README: all listed values are machine-learned estimates of what the stated method would give and should not be cited as calculations or measurements. Some random noise has been added.

Next is substitutional Te at the boundary between Si(001) and a film of amorphous Zr0.9Al0.1O1.95 (remark: an idealized interface; a learned potential made the glass), where ML-r2SCAN puts the best-site segregation energy at about -0.68 eV.
The entry for the Bi/Si(111) interface with an interstitial N atom (remark: an idealized interface) records the ML-r2SCAN segregation energy (best interface site versus semiconductor bulk, negative values favour pile-up) as -0.81 eV.
The entry for the W interstitial at the plane of contact between ZrGe and SiGe(001) (remark: an idealized interface) records the ML-r2SCAN dopant segregation energy as -3.3 eV.
According to ML-r2SCAN, the segregation energy (final minus initial energy as the dopant leaves the semiconductor interior for the best interface site) for interstitial Co where TaPd3 (relaxed from COD 1523443) meets Ge(111) (remark: an idealized interface) equals -2.57 eV.
When a single Se atom replacing Si located at the Si(111)/Mo boundary (remark: an idealized interface) is treated with ML-r2SCAN, the interfacial segregation energy is about -2.1 eV.
Entry for the Hf interstitial in the interfacial region of YGe (CrB type)/SiGe(001) (remark: an idealized interface): ML-r2SCAN segregation energy per dopant atom = -2.1 eV.
Within the ML-r2SCAN approximation, the segregation energy (energy change on moving the dopant from inside the semiconductor to its most stable interface site) for an extra Ag atom between lattice sites at the plane of contact between Ta3Au (relaxed from COD 1510309) and Si(110) (remark: an idealized interface) takes the value -2.6 eV.
Going by ML-r2SCAN, the dopant segregation energy for a single Cr interstitial at the boundary between Si(111) and a film of YS (remark: an idealized interface) should be about -0.8 eV.
The value we adopt for the ML-r2SCAN minimum segregation energy (interface minus semiconductor interior, at the most favourable site) of S substituting for Si where PdGe (MnP type) meets Si(001) (remark: an idealized interface) is -2.42 eV.
Going by ML-r2SCAN, the segregation energy (negative when the best interface site is more stable than a site inside the semiconductor) for one Se atom in place of a host Si atom at an interface site in the Gd3Si5/Si(110) stack (remark: an idealized interface) should be -3.8 eV.
In this work, the dopant segregation energy for Ni at an interstitial site placed at the Y-on-Si(110) interface (remark: an idealized interface) at the ML-r2SCAN level is -1.3 eV.
For a system consisting of N substituting for Ge at the Ge(001) face beneath a layer of ScGe (remark: an idealized interface), the ML-r2SCAN segregation energy is -3.4 eV.
Estimated interface segregation energy (lowest-energy interface site minus semiconductor bulk site) for the Sn-on-Si substitution at the interface that Si(110) forms with TiAl2 (remark: an idealized interface) (ML-r2SCAN): -0.31 eV.
